Estimated by a model fitted to DFT

Task: estimate the estimated HSE06 result for Be on Si's site next to interstitial N in 4H-SiC (remark: shallow levels aren't counted).
Answer: transition level for +1/0 relative to the VBM 0.78 eV

Task: estimate the ML-predicted HSE06 result for Nb on the Ga sublattice as a nearest neighbour of a single Ca atom replacing Ga in wurtzite GaN (remark: shallow levels aren't counted).
Answer: transition level above valence band (+1/0) 2.61 eV

Task: estimate the ML-estimated HSE06 result for a complex of N at a site normally held by O and Te on the O sublattice at nearest-neighbour separation in α-Al2O3 (remark: shallow levels aren't counted).
Answer: thermodynamic +2/+1 level above the valence band 1.88 eV

Q: What does surrogate HSE06 give for the C-on-Hf substitution adjacent to the P-on-Hf substitution in monoclinic HfO2 (remark: shallow levels aren't counted)?
A: The location of ε(+3/+2) above the valence band edge is 0.41 eV.

Task: estimate the surrogate HSE06 result for an extra C atom between lattice sites paired with one Al atom in place of a host Ge atom at nearest-neighbour distance in SiGe, ordered as zinc blende (the real alloy is random) (remark: shallow levels aren't counted).
Answer: ε(0/-1) − E_V 0.51 eV

Task: estimate the ML-predicted HSE06 result for the 1NN complex of F substituting for Se with a single Se vacancy in zinc-blende ZnSe (space group F-43m) (remark: shallow levels aren't counted).
Answer: location of ε(+1/-1) above the valence band edge 2.09 eV

Task: estimate the estimated HSE06 result for the nearest-neighbour configuration of a single Ga atom replacing Ge and W occupying one Ge site in alpha-quartz GeO2 (space group P3121) (remark: shallow levels aren't counted).
Answer: E(+1/0) − E_VBM 3.59 eV

Q: What does estimated HSE06 give for a complex of a vacant magnesium site and a nickel interstitial in rock-salt MgO (remark: shallow levels aren't counted)?
A: The transition level above valence band (+3/+2) is 0.03 eV.

Q: What does surrogate HSE06 give for Sb at a site normally held by B in the first coordination shell of a vacancy on the B sublattice in bulk hexagonal BN (remark: shallow levels aren't counted)?
A: The thermodynamic charge transition level (0/-1) from the valence band is 3.05 eV.

Q: What does ML-estimated HSE06 give for interstitial H and Mg occupying one Y site on neighbouring sites in cubic Y2O3 (space group Ia-3) (remark: shallow levels aren't counted)?
A: The +1/0 thermodynamic level (from VBM) is 0.64 eV.

Task: estimate the ML-predicted HSE06 result for an arsenic atom occupying an indium site paired with a missing phosphorus atom in zinc-blende InP (remark: shallow levels aren't counted).
Answer: thermodynamic +1/0 level above the valence band 1.11 eV

Q: What does estimated HSE06 give for the nearest-neighbour pair of La occupying one Zr site and Cl at an interstitial site in m-ZrO2 (remark: shallow levels aren't counted)?
A: The (+3/+2) level measured from the valence band maximum is 0.09 eV.

Task: estimate the estimated HSE06 result for a nearest-neighbor pair of a H_i interstitial and As in place of one O atom in α-quartz SiO2 (remark: shallow levels aren't counted).
Answer: +2/+1 ionization level above the VBM 1.27 eV

Task: estimate the ML-estimated HSE06 result for the Ga_Si-Be_i complex in diamond cubic Si (space group Fd-3m) (remark: shallow levels aren't counted).
Answer: +1/-1 charge-state transition energy above the VBM 1.08 eV

Q: What does estimated HSE06 give for a complex of a single S atom replacing O and an interstitial Be atom at nearest-neighbour separation in β-Ga2O3 (remark: shallow levels aren't counted)?
A: The location of ε(+4/+2) above the valence band edge is 1.1 eV.

Task: estimate the ML-predicted HSE06 result for the Mn_Sn substitutional defect in the first coordination shell of a single B atom replacing Sn in rutile SnO2 (space group P42/mnm) (remark: shallow levels aren't counted).
Answer: ε(0/-1) referenced to the valence band edge 1.61 eV

Q: What does estimated HSE06 give for the C_O-S_O pair in bixbyite In2O3 (remark: shallow levels aren't counted)?
A: The transition level above valence band (+4/+2) is 1.99 eV.

Task: estimate the surrogate HSE06 result for a nearest-neighbor pair of Zr replacing an Al atom and P substituting for N in wurtzite AlN (space group P63mc) (remark: shallow levels aren't counted).
Answer: thermodynamic +4/+3 level above the valence band 0.02 eV

Q: What does ML-predicted HSE06 give for Mn substituting for Ga directly beside Lu occupying one Zn site in InGaZnO4 (space group P2/m) (an ordered alloy) (remark: shallow levels aren't counted)?
A: The +3/+2 charge-state transition energy above the VBM is 0.02 eV.

Q: What does ML-HSE06 give for an interstitial Cl atom and a single Ag atom replacing Zn on neighbouring sites in wurtzite ZnO (space group P63mc) (remark: shallow levels aren't counted)?
A: The energy of the +1/0 transition above the valence band top is 0.71 eV.

Task: estimate the ML-predicted HSE06 result for F on the O site next to interstitial K in rhombohedral LaAlO3 (remark: shallow levels aren't counted).
Answer: +2/0 ionization level above the VBM 5.3 eV

Q: What does estimated HSE06 give for phosphorus substituting for oxygen beside sodium at a copper site in cuprite Cu2O (remark: shallow levels aren't counted)?
A: The position of the 0/-1 level above the VBM is 0.94 eV.

Task: estimate the ML-estimated HSE06 result for substitutional As on the W site with Be occupying one W site as its nearest neighbour in 2H-WS2 (remark: shallow levels aren't counted).
Answer: (-2/-3) level measured from the valence band maximum 1.16 eV

Q: What does ML-HSE06 give for substitutional Ta on the Si sublattice paired with an O interstitial in β-Si3N4 (remark: shallow levels aren't counted)?
A: The ε(-2/-3) referenced to the valence band edge is 5.47 eV.

Q: What does estimated HSE06 give for an interstitial Fe atom paired with a single Ge vacancy at nearest-neighbour distance in diamond-cubic Ge (space group Fd-3m) (remark: shallow levels aren't counted)?
A: The 0/-1 charge-state transition energy above the VBM is 0.19 eV.

Q: What does surrogate HSE06 give for Sc on C's site next to Sn on C's site in cubic diamond (C) (remark: shallow levels aren't counted)?
A: The transition level for +1/0 relative to the VBM is 3.29 eV.

Task: estimate the ML-estimated HSE06 result for the Y_B-V_As complex in zinc-blende BAs (remark: shallow levels aren't counted).
Answer: energy of the 0/-1 transition above the valence band top 1.13 eV

Task: estimate the ML-estimated HSE06 result for the La_Hf-Zn_Si complex in hafnon (HfSiO4) (remark: shallow levels aren't counted).
Answer: transition level above valence band (-1/-2) 1.76 eV

Task: estimate the ML-HSE06 result for the Si_O-F_i complex in ceria (CeO2) (space group Fm-3m) (remark: shallow levels aren't counted).
Answer: transition level for +1/-1 relative to the VBM 2.47 eV

Task: estimate the ML-HSE06 result for C at a site normally held by Ga adjacent to a single Ga atom replacing As in zinc-blende GaAs (remark: shallow levels aren't counted).
Answer: 0/-1 thermodynamic level (from VBM) 0.47 eV

Task: estimate the ML-estimated HSE06 result for the Mg_Si-V_Si complex in sinoite (Si2N2O) (remark: shallow levels aren't counted).
Answer: thermodynamic charge transition level (-2/-4) from the valence band 3.75 eV

Task: estimate the ML-predicted HSE06 result for the Cl_S-Cu_i complex in sphalerite (ZnS) (remark: shallow levels aren't counted).
Answer: transition level for +2/0 relative to the VBM 2.32 eV